Estimates, from a fitted model

# ML-estimated linear thermal expansion coefficient [10⁻⁶/K]; ML-estimated volume per atom [Å^3]; ML-estimated rigidity [GPa]
MnZn2: 20.3, 14.52, 46
Mg0.15Co0.85TeO4: 8.6, 11.47, 67
Sb2S: 16.1, 26.7, 20
PbNb2S2O11: 10.5, 13.81, 34
Gd2Co2O7: 9.5, 11.18, 79
Yb3Mg4B6: 10.8, 14.43, 60
NaZnAsO4: 12.7, 14.01, 22
Sm0.96Pr0.04Be13: 8.3, 9.87, 120
Ga1.21Fe0.79O3: 8.6, 10.36, 80
Mg2.99Y0.01As1.5Bi0.5: 18.0, 23.3, 20
Nd0.2Y0.8B6: 6.0, 9.90, 90
Ge3SnO8: 5.3, 10.07, 120
LiZr2BiS6: 12.6, 22.0, 26
Hf0.9Nb0.1C0.982: 7.4, 12.60, 200
Cd2SiSnP4: 5.5, 23.0, 35
Al1.036Co0.861Ni0.055Sn0.046: 11.2, 12.50, 100